Estimates, from a fitted model

# ML-estimated fundamental gap [eV]; ML-estimated hardness [GPa]
Sb0.73Bi0.27SI 1.7 0.76
Ga2Se2.85Nd0.15O12 [R-3] 4.6 5.3
MgB30Te46 1.4 3.52
HfTi2Se6 0.18 1.49
NbTe4Ga 0.45 2.37
K2TiBr6O18 3.6 2.05
AgBiSe2S6 1.4 1.12
Rb3Li0.15Na0.85Se2O8 5.3 1.54